Properties predicted by machine learning for known or invented materials:

amorphous As36Te6S58 (at.%) by ML-DFT-HSE06 (remark: a learned potential made the glass) → predicted E_g (without band tails) 2.44 eV
stack with a mixed oxide of neodymium (75%) and aluminum (25%) between amorphous SiO2 and amorphous HfO2 by ML-DFT-r2SCAN (remark: a learned potential made the glass; this method failed a lab check; the HfO2 is largely crystalline) → ΔV_th -0.455 V